Estimates, from a fitted model

For each compound: ML-estimated bulk modulus [GPa]; ML-estimated formation enthalpy [eV/atom]; ML-estimated Debye temperature [kelvin]; ML-estimated thermal conductivity [W/(cm K)]; ML-estimated melting point [kelvin]
Ti3Ge 120 -0.48 380 0.125 1851
Ag0.5Tl0.5BiTe2 35 -0.23 140 0.0055 862
EuB3.9Cr0.1O7 150 -2.90 710 0.074 1355
Sr0.546Ca0.429Ga0.102Si0.922O2.974 (Pnma) 100 -3.35 540 0.0212 1826
rhodium monoboride 260 -0.43 520 0.400 2014
Mn0.6W0.4C 280 -0.05 580 0.194 2151
cobalt tribromide 15 -0.59 150 0.0128 503
Ca4P3 53 -1.30 370 0.0261 1798
BiCo2O5 120 -1.23 360 0.0328 1414
CsEuCo4As4 (P4/mmm) 46 -0.54 230 0.086 1398
Co0.99Mn0.01Se1.77 90 -0.41 330 0.0420 1212
Ca2VWO6 170 -2.85 510 0.0327 2090
CoCr4S4 78 -0.72 360 0.0272 1403
SbF5 14 -2.26 230 0.0257 374
SrEuFe4As4 59 -0.63 260 0.0218 1493
Ca0.65Eu0.35Co1.9As2 61 -0.64 270 0.103 1423
Ca2Co2Si5Ag2O15 100 -2.59 450 0.0163 1424
elemental fluorine (C2/m) 4.1 -0.23 160 0.0242 80.9
LaVFe3P6O16 75 -2.36 450 0.0285 1260
Cs3Ca3NiCl11 23 -2.36 210 0.0083 1032
Cu0.61Pd0.39 160 -0.13 310 1.85 1322
Li2BeAgH5 34 -0.17 420 0.0358 740
Pr0.08Dy0.92VO4 130 -3.18 410 0.070 2036
MnSiCu2 130 -0.13 340 0.269 1180
VNb4S8 100 -1.29 400 0.0346 1695
CaBiIO2 41 -1.95 200 0.0134 1325
MnTeO4 120 -1.54 430 0.062 1370
Yb2CuTe4 51 -1.08 160 0.0099 1290
Gd0.98Nd0.02CoO2.968 180 -2.60 470 0.0480 2037
Al0.64In0.13Ga0.138B0.092N 190 -1.21 730 0.072 2039
Ce5P3 62 -1.31 240 0.0273 2004
BaSn2.76Al0.24 34 -0.53 190 0.070 1019